Predictions of a model fitted to DFT for materials that may not exist:

ML-r2SCAN gives the (112) surface of Zn2SeS [P-4m2] a valence band maximum below the vacuum level of 6.13 eV.
ML-r2SCAN predicts that amorphous SiO2 covered by Ni3Ir (remark: a learned potential made the glass) has an unrelaxed work of separation of 0.81 J/m^2.
ML-HSE06 predicts that PrIn2AlSe6 [C2/c] (remark: 4f levels left out) has an estimated band gap of 2.07 eV.
ML-r²SCAN+rVV10 predicts that V6GePbO19 [I-4m2] has a B_0 of 66 GPa.
ML-r2SCAN predicts that V25Ga3Pd2 [P4332] has an estimated band gap of 0.00 eV.
ML-r2SCAN predicts that BaAlO(BO3) [P1] (remark: without LO-TO splitting) has a maximum zone-center phonon frequency (no LO-TO splitting) of 1314 cm^-1.
ML-r2SCAN predicts that amorphous Se79Sc21 oxide (remark: a learned potential made the glass) has an estimated bandgap with tail states of 3.23 eV.
an ML model of the study of adsorption in HSE06+D4 (starting from r²SCAN's structures) predicts that the (1 0 0) facet of CaPd4F12 [Im-3] has an adsorption energy E_ads of CO calculated using HSE06 with the D4 dispersion correction of -1.07 eV.
an ML model of a learned potential predicts that amorphous Si0.52La0.41Ta0.07O1.38N0.3 has a dens. of 4.78 g/cc.
ML-r²SCAN+rVV10 predicts that Fm-3m Rh(111) on P63/mmc Zr(0001) (remark: this method failed a lab check) has an ideal work of separation of 5.72 J/m^2.
ML-HSE06 gives Ho_Sr in Sr4SbAsO [I4mm] (remark: further charges may be stable; 4f levels left out) a (+/0) CTL above the VBM of 1.76 eV.
ML-r2SCAN predicts that zinc orthogermanate [Cmmm] has a static dielectric constant κ of 14.0.